Q: What does ML-r²SCAN+rVV10 give for a-Sn21.4Al7Ga3.5Si3.2O64.9 (remark: a learned potential made the glass)?
A: The formation energy is -2.12 eV per atom.

Q: What does ML-r²SCAN+rVV10 with HSE06 band edges give for hexagonal BN(0001) with a ZrW2(111) overlayer (remark: this method failed a lab check)?
A: The n-type barrier height is 2.11 eV.

Task: estimate the ML-r²SCAN result for a-Hf31.8Zr7.1Y2.9O9.9N48.3 (remark: a learned potential made the glass).
Answer: DC dielectric constant 26.6

Q: What does ML-r²SCAN give for W with I in solid solution (550 K)?
A: The Gibbs energy of GB segregation is -2.37 eV.

Task: estimate the ML-r²SCAN result for amorphous As79Sc21 oxynitride with 21% N (remark: a learned potential made the glass).
Answer: formation energy -1.85 eV per atom

Task: estimate the ML-r²SCAN result for largely disordered La3Ru on a-Al2O3 (remark: a learned potential made the glass; this method failed a lab check).
Answer: effective work function (EWF) 3.23 eV

Task: estimate the ML-r²SCAN result for the trigonal CdFeSrO6 (0001) surface (space group #163).
Answer: γ_surf 0.60 J/m2

Q: What does ML-r²SCAN+rVV10 give for CdPb2O2Cl2 (2L) (remark: this method failed a lab check)?
A: The W_sep is 0.358 J/m2.

Q: What does ML-PBEsol give for MnSc3N4 (space group I4/mcm)?
A: The rigidity modulus is 150 GPa.

Q: What does ML-r²SCAN give for TiPdSn (space group P-4m2)?
A: The estimated VBM–CBM gap is 0.46 eV.

Task: estimate the ML-HSE06 result for the tetragonal Ga2SnTe (001) surface (space group #122) (from the bulk band edges).
Answer: ionization energy 4.60 eV

Q: What does ML-PBEsol give for monoclinic TaMo2PH32C24O14 (space group #9)?
A: The rigidity modulus is 5.1 GPa.

Q: What does ML-r²SCAN give for a-Ta19.4B10.2Hf2.2O68.2 (remark: a learned potential made the glass)?
A: The DC dielectric constant is 13.4.

Q: What does ML-r²SCAN give for monoclinic Pb5ZrTi4O15 (space group #8)?
A: The rigidity modulus is 44.2 GPa.

Task: estimate the ML model of a learned potential result for amorphous Ti40Al39Si21 oxide.
Answer: mass per unit volume 3.24 g/cm³

Q: What does ML-r²SCAN give for a dilute Ru solute in cubic W (space group #223)?
A: The solution energy relative to the elemental solute is 0.11 eV.

Q: What does ML-r²SCAN+rVV10 give for monoclinic Nb2NiP (space group #11)?
A: The rigidity modulus is 118 GPa.

Task: estimate the ML-r²SCAN result for MgTiO3 (space group Pbca).
Answer: r2SCAN electronic dielectric constant 4.40

Q: What does ML-r²SCAN give for a-Al22.5Si16.9O46.7N13.9 (remark: a learned potential made the glass)?
A: The formation energy is -2.53 eV per atom.

Task: estimate the ML-r²SCAN result for the (001) surface of Mg4In2N (space group I41/amd).
Answer: vacuum work function 3.86 eV

Task: estimate the ML-r²SCAN result for the InAlP2(001)/NiP3 interface.
Answer: interfacial energy σ 0.82 J/m2

Task: estimate the ML-r²SCAN+rVV10 result for tetragonal HfZn6Cu2Sb8Au5 (space group #121).
Answer: compression modulus 84 GPa

Task: estimate the ML-r²SCAN+U result for Sr2TeMoP2O10 (space group P-1).
Answer: estimated VBM–CBM gap 2.04 eV

Q: What does ML-r²SCAN give for Ni3B on 4H-SiC(000-1)?
A: The interfacial energy σ is 1.48 J/m2.